Machine-learning estimates, not calculations

| Formula | System | Method | Remark | -6/-8 level, VBM-referenced [eV] |
|---|---|---|---|---|
| polar orthorhombic HfO2 | tungsten on the hafnium site beside a strontium atom occupying a hafnium site | surrogate HSE06 | shallow levels aren't counted | 5.96 |